# Estimates from a network trained on simulations for materials that may not exist

ML-r²SCAN+rVV10 run on amorphous Ba65Si35 oxide (remark: a learned potential made the glass) finished: Young's modulus E = 47.7 GPa
ML-r²SCAN+rVV10 with HSE06 band edges run on Sb(0001) on BaO-ended BaSnO3(001) (cubic perovskite structure) finished: barrier height Φ_Bn = 0.62 eV
ML-RPBE run on Ce4PaO10 (I4/mmm), (112) surface finished: E_ads of CO (RPBE) = -0.37 eV
ML-r²SCAN+rVV10 with HSE06 band edges run on LiBiSe₂ (No. 33), Se_Bi center, in the growth that favours it most (remark: further charges may be stable) finished: formation energy with the Fermi level at midgap = 1.09 eV
ML-r²SCAN+rVV10 with HSE06 band edges run on TiO₂ (100) (P4₂/mnm)/tetragonal GeO₂ (110) heterojunction finished: valence band offset E_v(TiO₂) − E_v(GeO₂) = 0.20 eV
ML-r²SCAN+U run on BaFe5Sn3Sb3O22 (Pna21) finished: predicted energy band gap = 2.25 eV
ML-r²SCAN with HSE06 band edges run on Ba₂Zr₇O₁₆ (No. 148), N_O center, in the growth that favours it most (remark: further charges may be stable) finished: formation energy with the Fermi level at midgap = 1.33 eV
ML-DFT-r2SCAN run on Mg3Ta on amorphous SiO2 (remark: a learned potential made the glass) finished: work of separation W_sep without relaxation = 1.18 J/m²
ML-DFT-r2SCAN run on Li₃Y₂NpSe₆ (No. 12) finished: m_e* = 0.49 m_e
ML-r²SCAN+rVV10 with HSE06 band edges run on CdGeAs₂ (101)/SnO₂ (100) heterojunction finished: valence band offset E_v(CdGeAs₂) − E_v(SnO₂) = 3.15 eV
ML-r²SCAN with HSE06 band edges run on Mg2Er on InGaP2(001) (remark: this method failed a lab check; 4f levels left out) finished: barrier height Φ_Bn = 0.51 eV
ML-DFT-r2SCAN run on Y₂Cu₃ZrSn₄ (No. 115) finished: plasma energy = 2.95 eV